Machine-learning estimates, not calculations

| Formula | Symmetry | Case | Theory | Remark | Result |
|---|---|---|---|---|---|
| 2H-aluminum nitride | - | yttrium dopant on an aluminum site adjacent to a carbon dopant on an aluminum site | ML-predicted DFT-HSE06 | shallow levels aren't counted | charge-state transition level (3−/4−) referenced to the VBM 5.55 eV |
| beta-Ga2O3 | C2/m | In on Ga's site next to Li on Ga's site | estimated DFT-HSE06 | - | binding energy of the complex ((In_Ga–Li_Ga)′′ formed from In_Ga^{×} + Li_Ga′′, positive means attraction) 0.04 eV |
| garnet YAG | - | tin hopping between interstitial positions, q = +4 | estimated DFT-r2SCAN | - | migration barrier 1.63 eV |
| tetragonal tin monoxide | - | indium hopping between interstitial positions, q = +3 | ML-DFT-r2SCAN | - | migration barrier 0.81 eV |
| 3C-silicon carbide | - | carbon vacancy adjacent to an indium dopant on a carbon site | ML-DFT-HSE06 | - | binding energy of the complex ((In_C–V_C)^{×} formed from In_C′ + V_C^{•}, positive means attraction) 2.57 eV |
| 2H-molybdenum disulfide | P63/mmc | nitrogen dopant on a sulfur site adjacent to a barium dopant on a molybdenum site | surrogate DFT-HSE06 | shallow levels aren't counted | charge-state transition level (−/2−) referenced to the VBM 0.97 eV |
| orthorhombic yttrium fluoride | - | selenium hopping between interstitial positions, q = -2 | estimated DFT-HSE06 | - | migration barrier 1.09 eV |
| diamond cubic silicon | - | vanadium interstitial adjacent to aluminum at a substitutional site | surrogate DFT-HSE06 | shallow levels aren't counted | charge-state transition level (+/0) under the CBM 0.26 eV |
| m-hafnium oxide | - | beryllium interstitial adjacent to a niobium dopant on a hafnium site | ML-DFT-HSE06 | - | binding energy of the complex ((Nb_Hf–Be_i)′ formed from Nb_Hf′ + Be_i^{×}, positive means attraction) 0.35 eV |
| zinc blende indium phosphide | - | fluorine dopant on a phosphorus site adjacent to an arsenic dopant on an indium site | ML-predicted DFT-HSE06 | shallow levels aren't counted | charge-state transition level (2+/+) referenced to the VBM 0.94 eV |
| ordered Hf0.5Zr0.5O2 | Pc | zinc dopant on a zirconium site adjacent to an yttrium dopant on a hafnium site, ordered mixed crystal | ML-estimated DFT-HSE06 | - | binding energy of the complex ((Y_Hf–Zn_Zr)′′′ formed from Y_Hf′ + Zn_Zr′′, positive means attraction) -0.17 eV |
| Sc2O3 | Ia-3 | Pd migration by the interstitial mechanism, bixbyite, charge +2 | ML-estimated DFT-r2SCAN | - | migration barrier 1.78 eV |
| alpha-quartz silica | P3221 | lithium interstitial adjacent to a tellurium dopant on an oxygen site | surrogate DFT-HSE06 | - | binding energy of the complex (E_F = E_v + E_g/2, positive means attraction) 0.28 eV |
| wurtzite ZnO | P63mc | Ag on Zn's site next to Y on Zn's site | ML-DFT-HSE06 | - | binding energy of the complex (p-type limit, E_F = E_v, positive means attraction) -0.13 eV |
| h-boron nitride | - | chlorine interstitial adjacent to a rhenium dopant on a boron site | ML-predicted DFT-HSE06 | shallow levels aren't counted | charge-state transition level (0/−) under the CBM 1.47 eV |
| beta-silicon nitride | - | antisite silicon on the nitrogen sublattice adjacent to an arsenic dopant on a nitrogen site | ML-estimated DFT-HSE06 | shallow levels aren't counted | charge-state transition level (2−/3−) referenced to the VBM 5.68 eV |
| α-alumina | R-3c | aluminum vacancy adjacent to a tungsten dopant on an aluminum site | ML-estimated DFT-HSE06 | - | binding energy of the complex ((W_Al–V_Al)′′′′ formed from W_Al′ + V_Al′′′, positive means attraction) -0.87 eV |
| cubic diamond (carbon) | - | cobalt interstitial adjacent to tin at a substitutional site | ML-predicted DFT-HSE06 | shallow levels aren't counted | charge-state transition level (+/0) referenced to the VBM 3.63 eV |
| m-zirconia | - | beryllium interstitial adjacent to a barium dopant on a zirconium site | ML-predicted DFT-HSE06 | shallow levels aren't counted | charge-state transition level (2+/0) referenced to the VBM 1.18 eV |
| HfSiO4 | I41/amd | Cl on O's site next to Hf on O's site | ML-DFT-HSE06 | shallow levels aren't counted | charge-state transition level (3+/2+) referenced to the VBM 3.64 eV |
| rhombohedral lanthanum aluminate | - | phosphorus dopant on a lanthanum site adjacent to a molybdenum dopant on a lanthanum site | ML-DFT-HSE06 | - | binding energy of the complex ((Mo_La–P_La)^{•} formed from Mo_La^{•} + P_La^{×}, positive means attraction) 0.89 eV |
| LiTaO3 | R3c | Re migration by the interstitial mechanism, rhombohedral, charge +3 | ML-predicted DFT-r2SCAN | - | migration barrier 2.07 eV |
| rutile tin dioxide | - | titanium hopping between interstitial positions, q = +1 | ML-DFT-r2SCAN | - | migration barrier 0.77 eV |
| zinc blende ZnTe | - | platinum hopping between interstitial positions, q = +2 | ML-estimated DFT-r2SCAN | - | migration barrier 0.74 eV |